These calculated values have been blurred a little, so none is exact

Compound  Symmetry  System  Theory  Remark  Result
HfZrO4  Pc  La_Hf-W_Hf complex, an ordered alloy  approximate HSE06  -  ε(0/-1) − E_V 3.43 eV
monoclinic HfO2  -  one Lu atom in place of a host Hf atom adjacent to Lu substituting for Hf  approximate HSE06  the host may rearrange around Lu_Hf–Lu_Hf(0)  0/-2 charge-state transition energy above the VBM 1.26 eV
β-Ga2O3  -  Mg on the Ga sublattice with C occupying one O site as its nearest neighbour  approximate HSE06  -  -1/-2 charge-state transition energy above the VBM 4.21 eV
α-quartz SiO2  -  nearest-neighbour configuration of S substituting for O and the O_i defect  approximate HSE06  S_O–O_i(+2) has rearranged away from the named sites; the host may rearrange around S_O–O_i(+2)  +2/+1 ionization level above the VBM 1.04 eV
rock-salt MgO  -  nearest-neighbor pair of a vacant Mg site and Al substituting for Mg  approximate HSE06  -  transition level for 0/-1 relative to the VBM 0.51 eV
4H-SiC  -  complex of As in place of one Si atom and an extra, interstitial N atom  approximate HSE06  -  transition level above valence band (+2/+1) 0.14 eV
rutile SnO2  P42/mnm  Al on Sn's site next to N on O's site  approximate HSE06  Al_Sn–N_O(+3) has rearranged away from the named sites  +4/+3 level, VBM-referenced 0.79 eV
monoclinic ZrO2  P21/c  N_O-Si_Zr complex  approximate HSE06  N_O–Si_Zr(+4) has rearranged away from the named sites  +4/+3 ionization level above the VBM 0.94 eV